Learned estimates of DFT results for materials that may not exist.

1. orthorhombic Pt₂Cu₃NbTi₂Ta₄ in Pmmm: ML-r2SCAN meta-GGA rigidity modulus 78 GPa
2. rhombohedral In₃ScNa₄S₈ in R-3m: ML-G0W0 with spin-orbit coupling predicted bandgap 3.04 eV
3. orthorhombic Ti₄Nd₃O₁₂ in Pnma: ML-HSE06 hybrid DFT (remark: 4f levels left out) predicted bandgap 0.93 eV
4. Pd(111) bonded to rock salt-structured MgO(001): ML-r²SCAN+rVV10 with HSE06 band edges n-type SBH 4.13 eV